Ga-terminated Ti<sub>2</sub>GaC(0001)–gold(001) interface | ML-r2SCAN+rVV10 (remark: this method failed a lab check) | work of separation: 2.76 J/m²